formula  symmetry  system  functional  ionization energy [eV]
orthorhombic SrPdS2  Cmcm  (130) face, from the bulk band edges  ML-DFT-HSE06  5.16
simmonsite Na2LiAlF6  -  (001) face, from the bulk band edges  ML-DFT-HSE06  9.15